scandium thiophosphate (P-1)
functional: ML-r2SCAN+rVV10 shifted to the HSE06 gap
photon energy at which the direct absorption coefficient reaches 10 μm⁻¹: 3.52 eV

MgF2 (Pnma), (011) surface
functional: ML-DFT (r2SCAN)
mean of the two principal surface stresses (tension positive): 0.47 N/m

Ag2Al2Te3Se (C2)
functional: ML-r2SCAN+rVV10
F_vib(50 K): 26.1 meV/atom

Y₄PtCu₈ (Pmm2)
functional: ML-DFT (r2SCAN)
σ_abs/V for a small spherical nanoparticle in water at λ = 400–700 nm: 23.9 μm²/μm³

CsBP2O7 (P21/c)
functional: ML-DFT (r2SCAN)
constant-volume specific heat capacity at 298 K: 0.514 J/g·K

Ba₇Mn₈In₄O₂₁ (C2/m)
functional: ML-hybrid DFT (HSE06)
E(lowest non-FM order) − E(FM): -83 meV per magnetic atom

Ag₂TcCl₆ (R-3)
functional: ML-r2SCAN+rVV10 shifted to the HSE06 gap
no(589 nm): 2.41

Pd₃B₂ (P4/mbm)
functional: ML-DFT (r2SCAN)
F_vib(200 K): 32.1 meV/atom

SrCaZnN₂ (Cmc2₁)
functional: ML-r2SCAN+rVV10
energy separation between the two lowest conduction bands: 1.25 eV

ZrPtSb (F-43m)
functional: ML-DFT (r2SCAN)
electron effective mass including polaronic renormalisation: 0.77 m0

Al₇GaP₈ (F-43m)
functional: ML-r2SCAN+rVV10 and r2SCAN
m_pol (holes): 0.79 m0

Ti3MoCo2 (Cmmm)
functional: ML-DFT (r2SCAN)
reflectivity for light of wavelength 633 nm: 57.7 %